About these data: all values are estimated by a machine-learned model of the named method and are neither calculated nor measured. Some random noise has been added.

ML-estimated HSE06 neutral complex binding energy for Br occupying one As site next to substitutional Re on the Ga site in InGaAs2: about -0.49 eV.
If you need the relaxed work of separation (impurity left on the energetically preferred surface) for HfO2(001) (baddeleyite structure) covered first with 0.80 ML of H and then with Cd(0001) (remark: not checked against measurements), ML-estimated r2SCAN gives 0.1 J/m².
Modelling ZnO with the Nb-on-Zn substitution sitting right next to a single Cl atom replacing O with ML-estimated HSE06, one finds that the association energy (energy released on pairing, with all species neutral) is -1.40 eV.
The value we adopt for the ML-estimated r2SCAN film-substrate work of separation (including relaxation, with the impurity remaining on the surface where it is more stable) of Ta-ended tungsten carbide-type TaN(0001) covered first with N at a coverage of 0.56 ML and then with Rh(111) (remark: not checked against measurements) is 2.3 J/m2.
ML-estimated r2SCAN puts the best-site segregation energy for an interface between YSn3 (relaxed from COD 4343790) and SiGe(001) containing interstitial Ti (remark: an idealized interface) at about -1.2 eV.
We report the ML-estimated r2SCAN relaxed interfacial work of separation for Ti-ended 211 MAX-type Ti2SC(0001) coated with Cu(111), with 11.3 atoms of H per square nanometre at the boundary (remark: not checked against measurements) as 1.7 J/m2.
This section concerns the 1NN complex of F on the O sublattice with interstitial Fe in rutile TiO2, whose neutral-pair binding energy (positive when the pair is more stable than its separate neutral parts) in ML-estimated HSE06 is about -0.2 eV.
With exchange and correlation described by ML-estimated r2SCAN+rVV10, the relaxed adhesion energy (work per area to split the interface, minimized over which surface keeps the impurity) for the Ca(111)/B-ended CuAl2-type W2B(001) stack with H at 12.2 atoms per nm² between the layers (remark: this method has passed no lab check, and failed one on pairs that react) is 1.4 J/m2.
The binding energy (energy released when two neutral defects form a neutral pair) that ML-estimated HSE06 assigns to an interstitial O atom and interstitial vanadium in adjacent positions in the silicon lattice is 0.37 eV.
ML-estimated HSE06 predicts the neutral-state binding energy for the centre in SiGe (F-43m) resulting from the capture of an interstitial Ni atom by the Ge vacancy to be about 3.2 eV.
